Values estimated by a neural network for possibly hypothetical materials (not first-principles results):

ML-r2SCAN and r2SCAN+rVV10 predicts that orthorhombic TbBiSe3 (Pnma, orthorhombic) has a static dielectric constant of 30.0.

ML-r2SCAN+rVV10 gives monoclinic Sr5CaS6 (C2/m, monoclinic) an electron effective mass of 0.42 electron masses.

ML-r2SCAN predicts that W4Co4B3C (P1) has a bulk modulus of 343 GPa.

ML-r2SCAN+rVV10 predicts that Zn3BeTe4 (P-43m) (remark: without LO-TO splitting) has a highest zone-center phonon of 419 cm⁻¹.

ML-r2SCAN gives triclinic NH4ZnBiP2O8 (P-1, triclinic) (remark: without LO-TO splitting) a highest zone-center phonon of 3603 cm⁻¹.

ML-HSE06 with spin–orbit coupling gives the In0.125Ga0.875As0.125Sb0.875–GaAs0.75Sb0.25 heterointerface, strained to InP (001) (remark: this method failed a lab check) an electron barrier from the first layer into the second of -0.40 eV.

ML-r2SCAN+rVV10 gives GaPO4(10-10) on top of Ba2OTe(001) (remark: this method failed a lab check) a work of separation of 0.55 J/m².

ML-r2SCAN+rVV10 gives bilayer CoNiTe4 (remark: this method failed a lab check) a work of separation of 0.713 J/m².